Machine-learning estimates, not calculations

HfO2 (space group Pca21), Fe interstitial beside a Cr_i interstitial by ML-HSE06 → binding energy (positive if they attract) (Cr_i(+4) + Fe_i(+3) → Cr_i–Fe_i(+7)) -1.89 eV